Machine-learning estimates, not calculations

Formula  Functional  Remark  Result
cubic GaSb (110) on top of rhombohedral NaRhO2 (10-14)  ML-predicted r²SCAN+rVV10  -  interface separation energy 1.23 J/m2
R-3m LiRhO2(10-14) on Fd-3m ZnGa2O4(100)  ML-predicted r²SCAN+rVV10  -  interface separation energy 1.58 J/m2
β-W (111) on top of tetragonal LuVO4 (100)  ML-predicted r²SCAN+rVV10  this method failed a lab check: work of separation  interface separation energy 2.04 J/m2
I4/mmm Ba3In2O6(001) on I4/mmm Sr2ZnN2(001)  ML-predicted r²SCAN+rVV10  -  interface separation energy 0.78 J/m2
orthorhombic Ag2SO4 (011) on top of perovskite LaRhO3 (001)  ML-predicted r²SCAN+rVV10  -  interface separation energy 1.35 J/m2
tetragonal Zr3GeO8 (101) on top of monoclinic Lu2WO6 (100)  ML-predicted r²SCAN+rVV10  -  interface separation energy 2.09 J/m2
orthorhombic PbZrO3 (001) on top of cubic CsF (100)  ML-predicted r²SCAN+rVV10  -  interface separation energy 1.59 J/m2
fcc Co (100) on top of orthorhombic TiSi (110)  ML-predicted r²SCAN+rVV10  -  interface separation energy 4.13 J/m2
P63/mmc PdTe(10-10) on P63/mmc Ti3Al(0001)  ML-predicted r²SCAN+rVV10  -  interface separation energy 2.63 J/m2
MAX-phase Ti2GaN (0001) on top of trigonal Ni2In3 (01-11)  ML-predicted r²SCAN+rVV10  -  interface separation energy 3.28 J/m2
P-3m1 ZrS2(0001) on P63mc MgTe(10-10)  ML-predicted r²SCAN+rVV10  -  interface separation energy 0.26 J/m2
orthorhombic NiSi (001) on top of AlB2-type YSi2 (10-11)  ML-predicted r²SCAN+rVV10  -  interface separation energy 2.1 J/m2
cubic Sc3InN (100) on top of L12 NbIr3 (100)  ML-predicted r²SCAN+rVV10  -  interface separation energy 4.64 J/m2
Pm-3n Nb3Ge(111) on R-3m KDyS2(0001)  ML-predicted r²SCAN+rVV10  this method failed a lab check: work of separation  interface separation energy 0.44 J/m2
monoclinic Sr2Ru3O10 (10-1) on top of spinel Co3O4 (100)  ML-predicted r²SCAN+rVV10  this method failed a lab check: work of separation  interface separation energy 2.32 J/m2
Ni(111) on In2O3(01−12) (corundum structure)  ML-predicted r²SCAN+rVV10  this method failed a lab check: a work of adhesion's change between two substrates  work of interfacial separation per unit area 2.13 J/m2
hexagonal NbAu2 (11-20) on top of cubic LaMg (110)  ML-predicted r²SCAN+rVV10  -  interface separation energy 3.12 J/m2
R3m NiS(02-21) on Im-3m Ta(110)  ML-predicted r²SCAN+rVV10  -  interface separation energy 4.17 J/m2
I4/mcm Fe2B(001) on Fm-3m RbBr(100)  ML-predicted r²SCAN+rVV10  this method failed a lab check: work of separation  interface separation energy 0.13 J/m2
cubic SrMg (100) on top of tetragonal Sn (110)  ML-predicted r²SCAN+rVV10  -  interface separation energy 1.86 J/m2
cubic CsCl (110) on top of trigonal La2O2S (01-11)  ML-predicted r²SCAN+rVV10  -  interface separation energy 0.34 J/m2
hexagonal WSe2 (0001) on top of cuprite Cu2O (110)  ML-predicted r²SCAN+rVV10  -  interface separation energy 0.81 J/m2
tetragonal FePt (101) on top of hexagonal Nb2AlC (0001)  ML-predicted r²SCAN+rVV10  -  interface separation energy 4.98 J/m2
R-3m PdCoO2(01-12) on Pm-3m TbMg(100)  ML-predicted r²SCAN+rVV10  -  interface separation energy 3.97 J/m2
Mo (110)–LiGaO2 (010) interface  ML-predicted r²SCAN+rVV10  this method failed a lab check: a work of adhesion's change between two substrates  work of interfacial separation per unit area 2.14 J/m2
P21/c Ca3WO6(001) on P21/m TiS3(001)  ML-predicted r²SCAN+rVV10  -  interface separation energy 0.42 J/m2
cubic AuZn (110) on top of cubic SrHg (110)  ML-predicted r²SCAN+rVV10  -  interface separation energy 1.92 J/m2
Fm-3m NdS(100) on Fm-3m NdTe(100)  ML-predicted r²SCAN+rVV10  -  interface separation energy 0.84 J/m2
cubic Rb2Te (111) on top of cubic BaZrO3 (110)  ML-predicted r²SCAN+rVV10  -  interface separation energy 0.29 J/m2
orthorhombic Sr3P4 (010) on top of hexagonal GaN (11-20)  ML-predicted r²SCAN+rVV10  -  interface separation energy 0.89 J/m2
trigonal La2O2S (01-11) on top of trigonal Se (10-10)  ML-predicted r²SCAN+rVV10  -  interface separation energy 0.41 J/m2
Al3Sc (111)–YVO4 (100) interface  ML-predicted r²SCAN+rVV10  this method failed a lab check: a work of adhesion's change between two substrates  work of interfacial separation per unit area 1.1 J/m2